Estimates from a network trained on simulations for possibly hypothetical materials.

When Si4H8BrNO2 (P212121) is calculated with ML-r2SCAN+rVV10 shifted to the HSE06 gap, the direct contribution to the absorption coefficient at 589 nm is 0 per μm.

We ran ML-r2SCAN+U on Co2NiZnO6 (No. 2) and found that its elastic constant C11 is 335 GPa.